Approximate values from a learned model for known or invented materials (not first-principles results).

intermetallic La<sub>6</sub>FeAu<sub>2</sub> [P2<sub>1</sub>/c, #14]
functional: ML-r²SCAN
plasma frequency: 1.69 eV

C<sub>6</sub>H<sub>4</sub>O<sub>2</sub>N<sub>2</sub> [P-1, #2]
functional: ML-r²SCAN
hole mass: 4.6 m_e

Cs<sub>2</sub>MgAl<sub>2</sub>HgSe<sub>6</sub> [P2<sub>1</sub>/c, #14]
functional: ML-r²SCAN
electron effective mass: 0.39 m_e

H<sub>11</sub>C<sub>14</sub>I<sub>3</sub>N<sub>4</sub>O<sub>2</sub> [P2<sub>1</sub>/c, #14]
functional: ML-r2SCAN+rVV10
hole mass: 4.2 m_e

intermetallic La<sub>2</sub>Mg<sub>17</sub> [R-3m, #166]
functional: ML-r²SCAN
estimated band gap: 0.00 eV

scandium technetium oxide ScTcO<sub>4</sub> [Pbcn, #60]
functional: ML-r²SCAN
hole mass: 3.17 m_e

barium lanthanum zinc oxide BaLa<sub>2</sub>ZnO<sub>5</sub> [I4/mcm, #140], (102)-oriented surface
functional: ML-r2SCAN+rVV10
ionization potential: 4.29 eV

amorphous Ta<sub>2</sub>O<sub>5</sub>–Al<sub>2</sub>O<sub>3</sub> (78 mol% Ta<sub>2</sub>O<sub>5</sub>, 22 mol% Al<sub>2</sub>O<sub>3</sub>)
functional: ML-r²SCAN
remark: a learned potential made the glass
static dielectric constant: 15.1

calcium yttrium oxide Ca<sub>2</sub>Y<sub>2</sub>O<sub>5</sub> [Pbam, #55], interstitial O (O<sub>i</sub>)
functional: ML-DD-RSH-CAM
remark: further charges may be stable
transition level above valence band (+1/0): 1.43 eV

intermetallic Fe<sub>5</sub>IrNi<sub>6</sub> [Immm, #71]
functional: ML-r²SCAN
plasma frequency: 5.12 eV

NpO<sub>3</sub> (neptunium trioxide) [I4/mcm, #140], temperature: 300
functional: ML-r²SCAN
mean lattice thermal conductivity with one isotope of each element at 300 K by the Boltzmann equation in r2SCAN: 9.1 W/(m K)

iron vanadium oxide FeVO<sub>3</sub> [P-1, #2]
functional: ML-r2SCAN+U
remark: without LO-TO splitting
highest zone-center phonon: 681 cm-1